Predictions of a model fitted to DFT for possibly hypothetical materials (not first-principles results).

ML-r2SCAN+rVV10 run on HgAuBr2F15 (P-1) finished: mean electron mass = 8.9 m_e
ML-DFT-r2SCAN run on Sr7Pt12Au12 (R-3m), neutral Sr vacancy, Sr-rich finished: defect formation energy = 3.82 eV
ML-DFT-r2SCAN run on SrDy2O4 (Pnma) finished: mean electron mass = 0.73 m_e
ML-DFT-r2SCAN run on (P,Pr)O_x-inserted amorphous SiO2/HfO2 (inserted cations: 75% P, 25% Pr) (remark: a learned potential made the glass; this method failed a lab check; the HfO2 is largely crystalline) finished: threshold shift = -0.513 V
ML-r2SCAN+U run on Cr(OH)Br2·H2O (I41) finished: energy of formation = -1.23 eV/atom
ML-r2SCAN+rVV10 with HSE06 band edges run on rhombohedral Sr2NBr (0001)/chalcopyrite MgGeP2 (110) interface finished: valence offset (film less substrate) = -0.24 eV
ML-DFT-r2SCAN run on Hf5Ga2C3 (0001) surface (R-3m) finished: adsorption energy of H by r2SCAN = -1.59 eV
ML-r2SCAN with HSE06 band edges run on Cd4Al6MoO16 (I-43m), Tm(Cd) (remark: further charges may be stable; 4f levels left out) finished: transition level above valence band (+1/0) = 4.29 eV
ML-r2SCAN with HSE06 band edges run on niobyl phosphate (C2221), W(Nb) (remark: further charges may be stable) finished: transition level above valence band (+1/0) = 3.36 eV
ML-DFT-r2SCAN run on CuTl2F8 (P21/c), thallium–copper anti-site defect pair, charge: 0 finished: energy to exchange two nearby atoms = 0.97 eV
ML-DFT-r2SCAN run on Pd2YCd (Pmmn) finished: estimated band gap = 0.00 eV
an ML model of a dielectric-dependent hybrid with spin–orbit coupling run on junction between PbHfxTi1−xO3 (x = 0.75) and BiAlO3 on a (001) Ba0.5Sr0.5Zr0.75Ti0.25O3 substrate (remark: this method failed a lab check) finished: hole barrier from the first layer into the second = 0.29 eV